# Approximate values from a learned model for possibly hypothetical materials

Task: estimate the ML-r2SCAN+rVV10 with HSE06 band edges result for Cl replacing Se (Cl<sub>Se</sub>) in GaSe (space group #194) (remark: further charges may be stable).
Answer: charge-state transition level (0/+1) referenced to the VBM 1.1 eV

Task: estimate the ML-HSE06 hybrid DFT result for Br on Se's site in CaCo2Se4 (space group Pnma) (remark: further charges may be stable).
Answer: charge-state transition level (0/+1) referenced to the VBM 0.8 eV

Task: estimate the ML-HSE06 hybrid DFT result for H at an interstitial site (H<sub>i</sub>) in YF<sub>3</sub> (space group #62) (remark: further charges may be stable).
Answer: charge-state transition level (0/+1) referenced to the VBM 6.7 eV

Task: estimate the ML-r2SCAN with HSE06 band edges result for Y on Al's site in Sr6Y2Al4O15 (space group C2) (remark: further charges may be stable).
Answer: charge-state transition level (0/+1) referenced to the VBM 1.0 eV

Q: What does ML-r2SCAN with HSE06 band edges give for Zn replacing Cu (Zn<sub>Cu</sub>) in Al<sub>2</sub>Cu<sub>2</sub>TeS<sub>3</sub> (space group #5) (remark: further charges may be stable)?
A: The charge-state transition level (0/+1) referenced to the VBM is 2.2 eV.

Q: What does ML-HSE06 hybrid DFT give for the Se vacancy (V<sub>Se</sub>) in MgSeO<sub>4</sub>·2H<sub>2</sub>O (space group #220) (remark: further charges may be stable)?
A: The charge-state transition level (0/+1) referenced to the VBM is 2.8 eV.

Q: What does ML-HSE06 hybrid DFT give for Ru on Ag's site in AgBTe2 (space group I-42d) (remark: further charges may be stable)?
A: The charge-state transition level (0/+1) referenced to the VBM is 0.3 eV.

Q: What does ML-HSE06 hybrid DFT give for a Mn-on-Y substitution in yttrium carbodiimide (space group R-3c, no. 167) (remark: further charges may be stable)?
A: The charge-state transition level (0/+1) referenced to the VBM is 0.9 eV.

Q: What does ML-DD-RSH-CAM give for a Cd-on-O antisite (Cd<sub>O</sub>) in CdMgO<sub>2</sub> (space group #15) (remark: further charges may be stable)?
A: The charge-state transition level (0/+1) referenced to the VBM is 3.4 eV.

Task: estimate the ML-r2SCAN+rVV10 with HSE06 band edges result for an As-on-Ga antisite (As<sub>Ga</sub>) in Ga<sub>4</sub>Sb<sub>3</sub>As (space group #121) (remark: further charges may be stable).
Answer: charge-state transition level (0/+1) referenced to the VBM 0.4 eV

Task: estimate the ML-r2SCAN+rVV10 with HSE06 band edges result for the Mg self-interstitial (Mg<sub>i</sub>) in MgBa<sub>5</sub>Te<sub>6</sub> (space group #12) (remark: further charges may be stable).
Answer: charge-state transition level (0/+1) referenced to the VBM 2.1 eV

Q: What does ML-HSE06 hybrid DFT give for Cl replacing O (Cl<sub>O</sub>) in Ba<sub>3</sub>Se<sub>2</sub>O<sub>8</sub> (space group #166) (remark: further charges may be stable)?
A: The charge-state transition level (0/+1) referenced to the VBM is 2.6 eV.

Q: What does ML-r2SCAN with HSE06 band edges give for Sr on Ag's site in AgCu3O2 (space group R-3m) (remark: further charges may be stable)?
A: The charge-state transition level (0/+1) referenced to the VBM is 1.8 eV.

Q: What does ML-r2SCAN with HSE06 band edges give for an As-on-Y antisite (As<sub>Y</sub>) in YAsO<sub>4</sub> (space group #141) (remark: further charges may be stable)?
A: The charge-state transition level (0/+1) referenced to the VBM is 1.1 eV.

Q: What does ML-r2SCAN with HSE06 band edges give for the I vacancy (V<sub>I</sub>) in DyPo<sub>2</sub>Bi<sub>2</sub>IO<sub>7</sub> (space group #8) (remark: further charges may be stable; 4f levels left out)?
A: The charge-state transition level (0/+1) referenced to the VBM is 1.3 eV.

Q: What does ML-r2SCAN with HSE06 band edges give for a Hg-on-Ag antisite (Hg<sub>Ag</sub>) in HgCuAgSiS<sub>4</sub> (space group #82) (remark: further charges may be stable)?
A: The charge-state transition level (0/+1) referenced to the VBM is 1.4 eV.

Q: What does ML-r2SCAN with HSE06 band edges give for Mg replacing Sr (Mg<sub>Sr</sub>) in Ga<sub>2</sub>Sr<sub>2</sub>Se<sub>5</sub> (space group #33) (remark: further charges may be stable)?
A: The charge-state transition level (0/+1) referenced to the VBM is 0.2 eV.

Task: estimate the ML-HSE06 hybrid DFT result for the N vacancy (V<sub>N</sub>) in CaGeN<sub>2</sub> (space group #64) (remark: further charges may be stable).
Answer: charge-state transition level (0/+1) referenced to the VBM 2.5 eV

Q: What does ML-HSE06 hybrid DFT give for Nd replacing Mg (Nd<sub>Mg</sub>) in SnMgO<sub>3</sub> (space group #161) (remark: further charges may be stable; 4f levels left out)?
A: The charge-state transition level (0/+1) referenced to the VBM is 4.1 eV.

Q: What does ML-r2SCAN with HSE06 band edges give for In on Be's site in K4Rb2Be3H12 (space group Pnnm) (remark: further charges may be stable)?
A: The charge-state transition level (0/+1) referenced to the VBM is 3.6 eV.

Q: What does ML-HSE06 hybrid DFT give for Sb replacing O (Sb<sub>O</sub>) in AgCsO (space group #139) (remark: further charges may be stable)?
A: The charge-state transition level (0/+1) referenced to the VBM is 1.1 eV.

Q: What does ML-r2SCAN with HSE06 band edges give for Al on Be's site in BeSiAsP (space group Cc) (remark: further charges may be stable)?
A: The charge-state transition level (0/+1) referenced to the VBM is 1.6 eV.

Task: estimate the ML-HSE06 hybrid DFT result for F replacing O (F<sub>O</sub>) in TaSnAlO<sub>6</sub> (space group #149) (remark: further charges may be stable).
Answer: charge-state transition level (0/+1) referenced to the VBM 4.3 eV

Q: What does ML-r2SCAN with HSE06 band edges give for Li at an interstitial site (Li<sub>i</sub>) in Sr<sub>2</sub>Si (space group #62) (remark: further charges may be stable)?
A: The charge-state transition level (0/+1) referenced to the VBM is 0.8 eV.